Formula, Functional, Remark, Total dielectric constant (electronic + ionic)
a-Si0.58B0.08C0.19N0.15 (2.537 g/cc), ML-r²SCAN, a learned potential made the glass, 15.3
a-Al0.47Si0.33Y0.15Ti0.05O1.69, ML-r²SCAN, a learned potential made the glass, 8.4
a-Si0.54Al0.39B0.07OxNy (N/(N+O) = 0.33), ML-r²SCAN, a learned potential made the glass, 6.91
"Ta–Ti–Te–Nb–O glass (21.07 at.% Ta, 4.15 at.% Ti, 3.56 at.% Te, 0.89 at.% Nb and 70.33 at.% O)", ML-r²SCAN, a learned potential made the glass, 20.4
a-Ag27La49Se24, ML-r²SCAN, a learned potential made the glass, 21.3
a-Si0.59H0.41 (1.839 g/cc), ML-r²SCAN, a learned potential made the glass, 9.5
a-Zr0.79Al0.12Ta0.09O1.985, ML-r²SCAN, a learned potential made the glass, 22.0
a-Zr0.76P0.24OxNy (N/(N+O) = 0.7), ML-r²SCAN, a learned potential made the glass, 25.4
a-Al0.61Zr0.3Nb0.09O1.74, ML-r²SCAN, a learned potential made the glass, 14.4
a-Ta0.89W0.11O2.555, ML-r²SCAN, a learned potential made the glass, 18.6
a-Ge9Hf29Te62, ML-r²SCAN, a learned potential made the glass, 20.4
a-Si0.7Y0.24B0.06O1.85, ML-r²SCAN, a learned potential made the glass, 6.65
amorphous Ta63Hf20Y17 oxide, ML-r²SCAN, a learned potential made the glass, 18.7
amorphous Sb15Ge11Te36S38, ML-r²SCAN, a learned potential made the glass, 20.4
a-Ta0.65Hf0.19Ti0.11Zr0.05O2.325, ML-r²SCAN, a learned potential made the glass, 19.4
amorphous Si67B28Co5 oxynitride with 17% N, ML-r²SCAN, a learned potential made the glass, 4.42
amorphous Al51Si40Ta9 oxide, ML-r²SCAN, a learned potential made the glass, 6.57
amorphous Hf39Te31Fe30 oxide, ML-r²SCAN, a learned potential made the glass, 16.7
a-Si0.75B0.15Mg0.1OxNy (N/(N+O) = 0.5), ML-r²SCAN, a learned potential made the glass, 6.50
a-Hf0.52Al0.39La0.09OxNy (N/(N+O) = 0.06), ML-r²SCAN, a learned potential made the glass, 16.3
a-Se31Sr27Ta42, ML-r²SCAN, a learned potential made the glass, 16.0
a-Al0.87Sc0.13O1.5, ML-r²SCAN, a learned potential made the glass, 9.7
a-Ge20In8Mg23Se49, ML-r²SCAN, a learned potential made the glass, 14.8
a-Ga77H14O9 (2.196 g/cc), ML-r²SCAN, a learned potential made the glass, 18.2
a-Ti0.42B0.4Na0.18O1.53, ML-r²SCAN, a learned potential made the glass, 12.0
a-Si0.67W0.33O2.33, ML-r²SCAN, a learned potential made the glass, 5.50
amorphous Ge26Se64S10, ML-r²SCAN, a learned potential made the glass, 7.31
a-Hf0.62B0.38O1.81, ML-r²SCAN, a learned potential made the glass, 13.0
amorphous Sc51Zn37Hf12 oxide, ML-r²SCAN, a learned potential made the glass, 18.4
a-Si0.78Ca0.22OxNy (N/(N+O) = 0.79), ML-r²SCAN, a learned potential made the glass, 9.9
a-Hf0.57Al0.22Ta0.21O1.995, ML-r²SCAN, a learned potential made the glass, 16.9
a-Sn0.5Ge0.2Zn0.19Si0.11O1.81, ML-r²SCAN, a learned potential made the glass, 12.0